A fitted model's guesses for known or invented materials.

When Ba<sub>3</sub>ZnGa<sub>8</sub>Sn<sub>4</sub>N<sub>16</sub> (I-4m2, #119) is calculated with ML-r2SCANh, the estimated band gap in the presence of spin-orbit coupling is 2.18 eV.
We ran ML-HSE on NaMnBr<sub>2</sub>Cl (Cmcm, #63) and found that its estimated band gap in the presence of spin-orbit coupling is 4.72 eV.
We ran ML-GW (G0W0 from r2SCAN) on Ag<sub>2</sub>HgSiS<sub>4</sub> (Pmn2<sub>1</sub>, #31) and found that its estimated band gap in the presence of spin-orbit coupling is 1.65 eV.
When TaNbBrO<sub>4</sub>F<sub>7</sub> (P3m1, #156) is calculated with ML-r2SCAN+rVV10, the estimated band gap in the presence of spin-orbit coupling is 3.72 eV.
When yttrium magnesium rhodium germanide (Y<sub>2</sub>Mg<sub>3</sub>RhGe<sub>4</sub>) (P-4m2, #115) is calculated with ML-r²SCAN, the estimated band gap in the presence of spin-orbit coupling is 0.00 eV.
When calcium bismuth antimonide (Ca<sub>4</sub>Bi<sub>3</sub>Sb) (P2/c, #13) is calculated with ML-r2SCAN+rVV10, the estimated band gap in the presence of spin-orbit coupling is 0.00 eV.
When uranium platinum silicide (UPt<sub>2</sub>Si<sub>2</sub>) (Pm-3, #200) is calculated with ML-r²SCAN, the estimated band gap in the presence of spin-orbit coupling is 0.00 eV.
When mercury cadmium gallium sulfide (Hg<sub>7</sub>CdGa<sub>16</sub>S<sub>32</sub>) (P-43m, #215) is calculated with ML-HSE, the estimated band gap in the presence of spin-orbit coupling is 2.37 eV.
We ran ML-HSE on TlSeI<sub>3</sub> (P1, #1) and found that its estimated band gap in the presence of spin-orbit coupling is 1.89 eV.
When Nb<sub>5</sub>V<sub>5</sub>GeIr (I-4, #82) is calculated with ML-r²SCAN, the estimated band gap in the presence of spin-orbit coupling is 0.00 eV.
We ran ML-r2SCAN+rVV10 on Cs<sub>4</sub>Sr<sub>3</sub>Ge<sub>3</sub>H<sub>2</sub>S<sub>10</sub> (C2, #5) and found that its estimated band gap in the presence of spin-orbit coupling is 3.14 eV.
We ran ML-r²SCAN on Ag<sub>2</sub>CdSnO<sub>2</sub>S<sub>2</sub> (C2, #5) and found that its estimated band gap in the presence of spin-orbit coupling is 0.25 eV.
We ran ML-r²SCAN on Bi<sub>2</sub>GeS<sub>4</sub> (P2<sub>1</sub>/m, #11) and found that its estimated band gap in the presence of spin-orbit coupling is 0.69 eV.
We ran ML-HSE on rubidium manganese tin telluride (Rb<sub>2</sub>MnSnTe<sub>4</sub>) (I-4, #82) and found that its estimated band gap in the presence of spin-orbit coupling is 1.50 eV.
We ran ML-r²SCAN on Y<sub>7</sub>Zn<sub>18</sub>Cu<sub>6</sub>Rh<sub>2</sub> intermetallic (P2<sub>1</sub>, #4) and found that its estimated band gap in the presence of spin-orbit coupling is 0.00 eV.
We ran ML-r2SCAN+U+rVV10 on CoVPoO<sub>6</sub> (P2<sub>1</sub>2<sub>1</sub>2, #18) and found that its estimated band gap in the presence of spin-orbit coupling is 1.52 eV.
When titanium pyrophosphate (P2<sub>1</sub>/c, #14) is calculated with ML-HSE, the estimated band gap in the presence of spin-orbit coupling is 4.60 eV.
We ran ML-HSE on Ir2Si3 (P-4c2) and found that its estimated band gap in the presence of spin-orbit coupling is 0.39 eV.
We ran ML-HSE on VHSeTe (R3m, #160) and found that its estimated band gap in the presence of spin-orbit coupling is 1.25 eV.
We ran ML-r2SCAN+rVV10 on barium platinum germanide (Ba<sub>3</sub>Pt<sub>4</sub>Ge<sub>4</sub>) (Immm, #71) and found that its estimated band gap in the presence of spin-orbit coupling is 0.00 eV.
We ran ML-HSE on zinc carbide (Zn<sub>7</sub>C<sub>10</sub>) (Fdd2, #43) and found that its estimated band gap in the presence of spin-orbit coupling is 1.90 eV.
When Rb<sub>4</sub>Pa<sub>2</sub>TaSbO<sub>12</sub> (P2<sub>1</sub>, #4) is calculated with ML-r²SCAN, the estimated band gap in the presence of spin-orbit coupling is 2.93 eV.
When B<sub>8</sub>H<sub>20</sub>N<sub>6</sub>Pd<sub>2</sub> (Cc, #9) is calculated with ML-HSE, the estimated band gap in the presence of spin-orbit coupling is 3.12 eV.
We ran ML-r²SCAN on calcium gold phosphide (CaAu<sub>2</sub>P) (Cm, #8) and found that its estimated band gap in the presence of spin-orbit coupling is 0.00 eV.
We ran ML-HSE on Be<sub>2</sub>AlSbTe<sub>2</sub> (Cc, #9) and found that its estimated band gap in the presence of spin-orbit coupling is 1.89 eV.
We ran ML-r²SCAN on magnesium iridium zinc silicide (Mg<sub>2</sub>Ir<sub>2</sub>ZnSi<sub>3</sub>) (Cm, #8) and found that its estimated band gap in the presence of spin-orbit coupling is 0.00 eV.
When K<sub>2</sub>Rb<sub>4</sub>Eu<sub>4</sub>Al<sub>2</sub>Bi<sub>4</sub>Sb<sub>3</sub> (P-1, #2) is calculated with ML-r2SCAN+rVV10, the estimated band gap in the presence of spin-orbit coupling is 0.06 eV.
When niobium gold germanide (Nb<sub>14</sub>AuGe) (P4/mmm, #123) is calculated with ML-r²SCAN, the estimated band gap in the presence of spin-orbit coupling is 0.00 eV.
We ran ML-HSE on CsYbI3 (Pnma) and found that its estimated band gap in the presence of spin-orbit coupling is 2.78 eV.
When Mg<sub>2</sub>Ag<sub>3</sub>SbPd<sub>4</sub>Pt<sub>2</sub> (Fm-3m, #225) is calculated with ML-r²SCAN, the estimated band gap in the presence of spin-orbit coupling is 0.00 eV.
When Ba2MgScSe5 (Cmc21) is calculated with ML-r2SCAN+rVV10, the estimated band gap in the presence of spin-orbit coupling is 0.00 eV.
When MoCo<sub>2</sub>Rh intermetallic (Amm2, #38) is calculated with ML-r²SCAN, the estimated band gap in the presence of spin-orbit coupling is 0.00 eV.